Machine-learning estimates, not calculations

Pm-3m HfIr3(110) on Fd-3m MgAl2O4(100) | ML-estimated r²SCAN+rVV10 (remark: this method failed a lab check: work of separation) | work per unit area to separate the interface into two free surfaces 2.72 J/m^2
Pt(100)/Li2O(111) interface | ML-estimated r²SCAN+rVV10 (remark: this method failed a lab check: work of separation) | work per unit area to separate the interface into two free surfaces 1.13 J/m^2
MgGeO3(110)/Ga4GeO8(20-1) interface | ML-estimated r²SCAN+rVV10 | work per unit area to separate the interface into two free surfaces 0.81 J/m^2
PrHg(110)/K2SO4(001) interface | ML-estimated r²SCAN+rVV10 (remark: this method failed a lab check: work of separation) | work per unit area to separate the interface into two free surfaces 0.46 J/m^2
Ta5N6(0001)/hexagonal BN(0001) interface | ML-estimated r²SCAN+rVV10 (remark: this method failed a lab check: work of separation) | work per unit area to separate the interface into two free surfaces 1.05 J/m^2
Ta2Se(001)/fcc Co(110) interface | ML-estimated r²SCAN+rVV10 | work per unit area to separate the interface into two free surfaces 1.39 J/m^2
MoSe2(0001)/ZnTe(111)B interface | ML-estimated r²SCAN+rVV10 | work per unit area to separate the interface into two free surfaces 0.22 J/m^2
Mo2GaC(10-12)/RuB2(100) interface | ML-estimated r²SCAN+rVV10 | work per unit area to separate the interface into two free surfaces 3.1 J/m^2